Values estimated by a neural network for possibly hypothetical materials.

Calculations on BaLuCuSeS$_2$ (space group Cmcm) with ML-r²SCAN+SOC yield a r2SCAN E$_g$ w/ SOC of 1.24 eV.
With ML-r²SCAN+SOC, we obtain for SrCaZnAsN (space group Cmc2$_1$) a r2SCAN E$_g$ w/ SOC of 1.07 eV.
Calculations on HfSnO$_4$ (space group P1) with ML-r²SCAN+SOC yield a r2SCAN E$_g$ w/ SOC of 3.33 eV.
Calculations on Sr2(BF4)F3 (space group Pnma) with ML-r²SCAN+SOC yield a r2SCAN E$_g$ w/ SOC of 8.06 eV.
Calculations on Rb$_2$HgCl$_4$ (space group I4/mmm) with ML-r²SCAN+SOC yield a r2SCAN E$_g$ w/ SOC of 1.70 eV.
With ML-r²SCAN+SOC, we obtain for BaZnOS (barium zinc oxysulfide) (space group Pca2$_1$) a r2SCAN E$_g$ w/ SOC of 2.71 eV.
With ML-r²SCAN+SOC, we obtain for Ag$_6$SeTeF$_2$ (space group P1) a r2SCAN E$_g$ w/ SOC of 0.52 eV.
Calculations on AgTl2RhCl6 (space group Pmc21) with ML-r²SCAN+SOC yield a r2SCAN E$_g$ w/ SOC of 1.26 eV.
Calculations on C$_{10}$H$_8$Sb$_2$O$_5$ (space group Ima2) with ML-r²SCAN+SOC yield a r2SCAN E$_g$ w/ SOC of 3.33 eV.
Calculations on ZnGa2SeO3 (space group P1) with ML-r²SCAN+SOC yield a r2SCAN E$_g$ w/ SOC of 1.99 eV.
Calculations on CuZn2GaSe4 (space group I-42m) with ML-r²SCAN+SOC yield a r2SCAN E$_g$ w/ SOC of 0.98 eV.
Calculations on KAsP$_2$S$_6$ (space group P2$_1$) with ML-r²SCAN+SOC yield a r2SCAN E$_g$ w/ SOC of 2.50 eV.
With ML-r²SCAN+SOC, we obtain for Ba$_2$Ca(GdO$_3$)$_2$ (space group R-3m) a r2SCAN E$_g$ w/ SOC of 3.35 eV.
With ML-r²SCAN+SOC, we obtain for TlPr$_2$ScO$_6$ (space group R3) (remark: 4f levels left out) a r2SCAN E$_g$ w/ SOC of 2.80 eV.
Calculations on SrMg$_2$MoN$_4$ (space group Pmn2$_1$) with ML-r²SCAN+SOC yield a r2SCAN E$_g$ w/ SOC of 3.02 eV.
With ML-r²SCAN+SOC, we obtain for pyrite-type SnN$_2$ a r2SCAN E$_g$ w/ SOC of 1.63 eV.
Calculations on Ca6ZrZn4N8 (space group C2/c) with ML-r²SCAN+SOC yield a r2SCAN E$_g$ w/ SOC of 1.61 eV.
With ML-r²SCAN+SOC, we obtain for KCdB$_3$O$_6$ (space group C2/c) a r2SCAN E$_g$ w/ SOC of 4.33 eV.
With ML-r²SCAN+SOC, we obtain for Tl$_2$HfI$_2$Br$_4$ (space group C2/m) a r2SCAN E$_g$ w/ SOC of 2.76 eV.
With ML-r²SCAN+SOC, we obtain for K$_2$NaGaP$_2$ (space group Ibam) a r2SCAN E$_g$ w/ SOC of 1.85 eV.
With ML-r²SCAN+SOC, we obtain for C$_{10}$H$_{12}$O$_2$S$_4$Si (space group P-1) a r2SCAN E$_g$ w/ SOC of 2.66 eV.
Calculations on Ra$_2$Ca(BO$_3$)$_2$ (space group C2/m) with ML-r²SCAN+SOC yield a r2SCAN E$_g$ w/ SOC of 4.55 eV.
With ML-r²SCAN+SOC, we obtain for GaF3 (space group P4/mbm) a r2SCAN E$_g$ w/ SOC of 6.01 eV.
With ML-r²SCAN+SOC, we obtain for CsCoZnH6 (space group Pna21) a r2SCAN E$_g$ w/ SOC of 2.15 eV.